Machine-learning estimates, not calculations

crystal; functional; remark; result
tetragonal Mo2B(211)/perovskite Ti3AlC(100) stack; ML-predicted r2SCAN+rVV10; -; work of separation (WoS) 4.55 J/m^2
P6/mmm ScB2(10-11) on Cmce KO(010); ML-predicted r2SCAN+rVV10; this method failed a lab check: work of separation; work of separation (WoS) 2.6 J/m^2
I-42d SiO2(101) on Fmmm Rb2P3(001); ML-predicted r2SCAN+rVV10; -; work of separation (WoS) 0.98 J/m^2
P-4m2 InGaSb2(100) [zincblende (110)] on I-42m Cu2HgSiTe4(001); ML-predicted r2SCAN+rVV10; -; work of separation (WoS) 0.46 J/m^2
cubic HoTl(110)/cubic LaAlO3(110) stack; ML-predicted r2SCAN+rVV10; this method failed a lab check: work of separation; work of separation (WoS) 2.07 J/m^2
L21 Co2MnAl(111)/hexagonal Pd2Ge(10-10) stack; ML-predicted r2SCAN+rVV10; -; work of separation (WoS) 3.93 J/m^2
I4/mmm TiAl3(101) on P4/mmm FePd(001); ML-predicted r2SCAN+rVV10; -; work of separation (WoS) 4.36 J/m^2
cubic Si(111)/zinc-blende BeTe(111)B stack; ML-predicted r2SCAN+rVV10; -; work of separation (WoS) 0.91 J/m^2
hexagonal Ru7B3(0001)/orthorhombic CaH2(100) stack; ML-predicted r2SCAN+rVV10; this method failed a lab check: work of separation; work of separation (WoS) 2.79 J/m^2
hexagonal VB2(10-11)/tetragonal CuAl2(101) stack; ML-predicted r2SCAN+rVV10; -; work of separation (WoS) 2.46 J/m^2
In(101) on Li3PO4(010) (lithiophosphate structure); ML-predicted r2SCAN+rVV10; this method failed a lab check: a work of adhesion's change between two substrates; interfacial cleavage energy 0.35 J/m^2
B2 HoMg(110)/cubic LaPt2(110) stack; ML-predicted r2SCAN+rVV10; -; work of separation (WoS) 2.97 J/m^2
tetragonal Ca4As2O(001)/tetragonal HgCdTe2(100) [zincblende (110)] stack; ML-predicted r2SCAN+rVV10; -; work of separation (WoS) 0.71 J/m^2
tetragonal Ti5Se4(100)/monoclinic V2O5(001) stack; ML-predicted r2SCAN+rVV10; this method failed a lab check: work of separation; work of separation (WoS) 1.66 J/m^2
P63/mmc Ti2GaN(10-11) on R32 Ni3Se2(10-11); ML-predicted r2SCAN+rVV10; -; work of separation (WoS) 2.04 J/m^2
R-3m HgIn(10-14) on Pnma SrHfO3(010); ML-predicted r2SCAN+rVV10; this method failed a lab check: work of separation; work of separation (WoS) 0.77 J/m^2
cubic Pd3Sn(111)/bcc Ta(111) stack; ML-predicted r2SCAN+rVV10; -; work of separation (WoS) 4.2 J/m^2
hexagonal Zn(0001)/tetragonal ZnCN2(110) stack; ML-predicted r2SCAN+rVV10; this method failed a lab check: work of separation; work of separation (WoS) 0.44 J/m^2
tetragonal La2Pd2O5(100)/cubic AlAs(110) stack; ML-predicted r2SCAN+rVV10; -; work of separation (WoS) 1.52 J/m^2
tetragonal TiAl3(001)/cubic PdCu3(100) stack; ML-predicted r2SCAN+rVV10; -; work of separation (WoS) 4.68 J/m^2
hexagonal Zn(0001)/hexagonal ScAl3C3(0001) stack; ML-predicted r2SCAN+rVV10; this method failed a lab check: work of separation; work of separation (WoS) 1.88 J/m^2
I4/mmm Na2HgO2(110) on F-43m CdTe(110); ML-predicted r2SCAN+rVV10; -; work of separation (WoS) 0.33 J/m^2
PdCoO2(01−12) covered by Bi(0001); ML-predicted r2SCAN+rVV10; this method has passed no lab check, and failed one on pairs that react; interfacial cleavage energy 0.76 J/m^2
rhombohedral RbTmS2(0001)/hexagonal CaAgP(10-10) stack; ML-predicted r2SCAN+rVV10; -; work of separation (WoS) 1.12 J/m^2